ML-DFT (r2SCAN) predicts that GdO$_{12}$P$_{4}$Tl in C2/c has a compression modulus of 42.8 GPa.